Surrogate-model predictions

Fm-3m Ir (111)/R-3m CaCN2 (11-20) stack / estimated r2SCAN+rVV10 (remark: this method failed a lab check: work of separation) / W_sep: 1.22 J m-2
Pmc2_1 AlInN2 (110) [wurtzite (10-10)]/I4_1/a SrMoO4 (101) stack / estimated r2SCAN+rVV10 / W_sep: 1.11 J m-2
Fd-3m Si (111)/Pnma SrCO3 (100) stack / estimated r2SCAN+rVV10 / W_sep: 1.12 J m-2
I-42m Cu2ZnGeSe4 (001)/I4/mmm BaO2 (001) stack / estimated r2SCAN+rVV10 / W_sep: 0.59 J m-2
Fm-3m LaSb (100)/F-43m YNiBi (110) stack / estimated r2SCAN+rVV10 (remark: this method failed a lab check: work of separation) / W_sep: 1.23 J m-2
Im-3m Na (100)/C2/m SrBi2O4 (100) stack / estimated r2SCAN+rVV10 (remark: this method failed a lab check: work of separation) / W_sep: 0.31 J m-2
P2/c ScTaO4 (010)/Pnma BaSi2O5 (100) stack / estimated r2SCAN+rVV10 / W_sep: 0.79 J m-2
Im-3m Na (110)/Fm-3m PbSe (100) stack / estimated r2SCAN+rVV10 (remark: this method failed a lab check: work of separation) / W_sep: 0.63 J m-2
Pm-3m NbIr3 (100)/P-3m1 CaCd2P2 (10-11) stack / estimated r2SCAN+rVV10 (remark: this method failed a lab check: work of separation) / W_sep: 2.81 J m-2
Pmc2_1 AlGaN2 (010) [wurtzite (10-10)]/R-3m Sr2NI (10-11) stack / estimated r2SCAN+rVV10 / W_sep: 0.71 J m-2
P6_3/mmc MnAs (10-10)/Pnma SrH2 (100) stack / estimated r2SCAN+rVV10 (remark: this method failed a lab check: work of separation) / W_sep: 1.01 J m-2
Fm-3m TiN (100)/R-3m CuRhO2 (10-11) stack / estimated r2SCAN+rVV10 (remark: this method failed a lab check: work of separation) / W_sep: 2.3 J m-2